At the ML-r²SCAN+U+rVV10 level, triclinic HgI3 (P-1, #2) (T = 300 K) shows a median relaxation time τ of the heat carriers of 4.9 ps. According to ML-r²SCAN+rVV10 with HSE06 band edges, a film of cubic Sc3InN(100) on monoclinic As2Se3(010), lattice match 2 (remark: this method failed a lab check) has a p-type Schottky barrier height of 0.75 eV. At the ML-r²SCAN+U level, tetragonal AmFe2IrO5 (P4/nmm, #129) shows an estimated fundamental gap including spin–orbit effects of 0.02 eV. According to ML-r²SCAN, monoclinic BiSr4N7 (P21, #4) has a vibrational contribution to the free energy at 600 K of -91 meV per atom.